Surrogate-model predictions

Within surrogate r2SCAN+rVV10, R-3m B13C2(01-15) on P63/mmc Ru(0001) is found to have an ideal work of separation of 4.4 J/m2.
Within surrogate r2SCAN+rVV10, Pm-3m TbMg(100) on I41/amd Sn(101) is found to have an ideal work of separation of 2.5 J/m2.
Within surrogate r2SCAN+rVV10, the LaBi(100) [Fm3̄m]/Ta₂Se₃(101̄) [P2₁/m] interface is found to have an ideal work of separation of 0.6 J/m2.
Fm-3m Au(100) on F-43m ZnS(100) was studied in surrogate r2SCAN+rVV10 (remark: this method failed a lab check: work of separation), where its ideal work of separation equals 1 J/m2.
Within surrogate r2SCAN+rVV10, the Ti(101̄1) [P6₃/mmc]/4H SiC(0001)A interface (remark: this method failed a lab check: work of separation) is found to have an ideal work of separation of 6.7 J/m2.
Pm-3m MgPd(111) on Fm-3m PbSe(111) was studied in surrogate r2SCAN+rVV10 (remark: this method failed a lab check: work of separation), where its ideal work of separation equals 1.4 J/m2.
Within surrogate r2SCAN+rVV10, the TiAl₃(001) [I4/mmm]/CaGeN₂(001) [I4̄2d] interface (remark: this method failed a lab check: work of separation) is found to have an ideal work of separation of 2.7 J/m2.
Within surrogate r2SCAN+rVV10, the CdBr₂(0001) [P6₃mc] [4H polytype]/ZnS(0001)A [P6₃mc] interface is found to have an ideal work of separation of 0.2 J/m2.
Within surrogate r2SCAN+rVV10, Pm-3m Cu3Au(110) on P63/mmc Ti2AlC(0001) is found to have an ideal work of separation of 4 J/m2.
Fd-3m LiGa(111) on Cmcm ZrSi2(010) was studied in surrogate r2SCAN+rVV10, where its ideal work of separation equals 1.9 J/m2.
Within surrogate r2SCAN+rVV10, Cmcm Hf3AlN(010) on P63/mmc V2AlC(10-10) is found to have an ideal work of separation of 2.9 J/m2.
Ti(0001) bonded to fluorite-type NiSi₂(110) was studied in surrogate r2SCAN+rVV10 (remark: this method has passed no lab check, and failed one on pairs that react), where its ideal work of separation equals 4.3 J/m2.
Within surrogate r2SCAN+rVV10, the Ti₂N(210) [P4₂/mnm]/V₃B₂(100) [P4/mbm] interface is found to have an ideal work of separation of 5.5 J/m2.
Fe(110) bonded to spinel-type MgAl₂O₄(001) was studied in surrogate r2SCAN+rVV10 (remark: this method failed a lab check: a work of adhesion's change between two substrates), where its ideal work of separation equals 1.1 J/m2.
the HfC(100) [Fm3̄m]/MoSi₂(110) [I4/mmm] interface was studied in surrogate r2SCAN+rVV10, where its ideal work of separation equals 2.6 J/m2.
the ScRh₃(111) [Pm3̄m]/RhSi(111) [P2₁3] interface was studied in surrogate r2SCAN+rVV10, where its ideal work of separation equals 4 J/m2.